Calculated results with some random noise added

formula & space group & system & method & remark & pairing energy ((C$_{O}$–Sr$_{Zr}$)[2+] from C$_{O}$[4+] + Sr$_{Zr}$[2-], energy cost of separating the pair) [eV] \\
\hline
monoclinic ZrO$_2$ & P2$_1$/c & complex of Sr replacing Zr and C replacing O & approximate DFT-HSE06 & the host may rearrange around C_O(+4) & 2.13 \\